Estimated by a model fitted to DFT

With surrogate r2SCAN+rVV10, we obtain for P63/mmc Ru(0001) on I41/amd Mo2N(001) a work of separation of 4.11 J/m².

Calculations on Fm-3m LiF(100) on P4/nmm AcOBr(001) with surrogate r2SCAN+rVV10 yield a work of separation of 0.25 J/m².